Calculated results with some random noise added

monoclinic HfO2 (space group P21/c), In on Hf's site next to Si on Hf's site; approximate HSE06 (remark: some electrons of In_Hf–Si_Hf(-2) may be the host's own); transition level above valence band (-1/-2) 4.01 eV